Output of a DFT surrogate (not calculations):

Calculations on Immm Rb₂PtS₂(011) covered by R3̄m AgInO₂(011̄2) with ML-r²SCAN+rVV10 (remark: this method failed a lab check) yield an interfacial work of separation of 0.6 J/m^2.
With ML-r²SCAN+rVV10, we obtain for Cmcm InI(001) covered by Fdd2 Sr₃P₄(010) (remark: this method failed a lab check) an interfacial work of separation of 0.7 J/m^2.
With ML-r²SCAN+rVV10, we obtain for R3m InSe(0001) covered by I4₁md TaP(001) (remark: this method failed a lab check) an interfacial work of separation of 2.1 J/m^2.
With ML-r²SCAN+rVV10, we obtain for P4/nmm LaCuOSe(100) covered by P4₃2₁2 Cu₂S(101), coincidence cell 2 (remark: this method failed a lab check) an interfacial work of separation of 0.9 J/m^2.
With ML-r²SCAN+rVV10, we obtain for P6222 NbSi2(0001) on P42/mnm SnO2(101) (remark: this method failed a lab check) an interfacial work of separation of 2.8 J/m^2.
Calculations on 6H SiC(0001)B covered by I4̄2d ZnSnSb₂(110) with ML-r²SCAN+rVV10 (remark: this method failed a lab check) yield an interfacial work of separation of 2.1 J/m^2.
With ML-r²SCAN+rVV10, we obtain for Fm-3m Na2S(111) on Fd-3m Si(111), fit 2 (remark: this method failed a lab check) an interfacial work of separation of 0.8 J/m^2.
With ML-r²SCAN+rVV10, we obtain for Fm3̄m GeTe(110) covered by Pnma Sb₂Se₃(100) (remark: this method failed a lab check) an interfacial work of separation of 0.3 J/m^2.
Calculations on I4/mcm W₅Si₃(110) covered by Im3̄m W(110), coincidence cell 2 with ML-r²SCAN+rVV10 (remark: this method failed a lab check) yield an interfacial work of separation of 5.6 J/m^2.
Calculations on I4̄ Ni₃P(100) covered by P6̄m2 TaN(101̄0), coincidence cell 2 with ML-r²SCAN+rVV10 (remark: this method failed a lab check) yield an interfacial work of separation of 2.5 J/m^2.
Calculations on I4̄2d CuGaS₂(101) covered by Pnma GeSe(001), coincidence cell 2 with ML-r²SCAN+rVV10 (remark: this method failed a lab check) yield an interfacial work of separation of 0.5 J/m^2.
With ML-r²SCAN+rVV10, we obtain for Pm3̄m KMgF₃(100) covered by Pnma Ca₂Si(100) (remark: this method failed a lab check) an interfacial work of separation of 1.0 J/m^2.
Calculations on Fm3̄m Ca(110) covered by P6₃/mmc Tl(101̄0) with ML-r²SCAN+rVV10 (remark: this method failed a lab check) yield an interfacial work of separation of 1.4 J/m^2.
Calculations on Fm3̄m Ir₂P(111) covered by P6̄m2 WN(0001) with ML-r²SCAN+rVV10 (remark: this method failed a lab check) yield an interfacial work of separation of 5.2 J/m^2.
With ML-r²SCAN+rVV10, we obtain for Fd3̄m Ag₂MoO₄(111) covered by R3̄m RbSmSe₂(101̄1) (remark: this method failed a lab check) an interfacial work of separation of 1.0 J/m^2.
With ML-r²SCAN+rVV10, we obtain for Im-3m Ir3Ge7(100) on P63/mmc MoSe2(0001) (remark: this method failed a lab check) an interfacial work of separation of 0.6 J/m^2.